Machine-learning estimates, not calculations

compound, functional, remark, work of separation (WoS) [J/m^2]
CdF₂(111) (Fm3̄m) with a NbTe₂(201̄) (C2/m) overlayer, ML-estimated r2SCAN+rVV10, this method failed a lab check: work of separation, 0.4
MgV₂O₆(001) (C2/m) with a NbSe₂(0001) (P6₃/mmc) overlayer, ML-estimated r2SCAN+rVV10, this method failed a lab check: work of separation, 0.3
Pm-3n Mo3Ge(110) on Pm-3m Ti3AlC(100), ML-estimated r2SCAN+rVV10, -, 4.2
NiSi₂(111) (Fm3̄m) with a NdZn(111) (Pm3̄m) overlayer, ML-estimated r2SCAN+rVV10, -, 2.7
Ta₂O₅(100) (C2/c) with a PdGe(011) (Pnma) overlayer, ML-estimated r2SCAN+rVV10, this method failed a lab check: work of separation, 0.7
P-62m Pt2Ge(10-10) on P63/mmc Ti(10-10), ML-estimated r2SCAN+rVV10, -, 5
HfB₁₂(111) (Fm3̄m) with a TaB₂(0001) (P6/mmm) overlayer, ML-estimated r2SCAN+rVV10, -, 7.8
Fm-3m LaSe(100) on Pnma LaBO3(100), ML-estimated r2SCAN+rVV10, this method failed a lab check: work of separation, 1
RuAl(100) (Pm3̄m) with a CuSe₂(010) (Pnnm) overlayer, ML-estimated r2SCAN+rVV10, -, 3.8
TbAs(100) (Fm3̄m) with a K(100) (Im3̄m) overlayer, ML-estimated r2SCAN+rVV10, -, 0.7
Cmcm FeAl6(001) on F-43m ScPtSb(110), ML-estimated r2SCAN+rVV10, this method failed a lab check: work of separation, 2
Na(110) (Im3̄m) with an Au(100) (Fm3̄m) overlayer, ML-estimated r2SCAN+rVV10, -, 1.8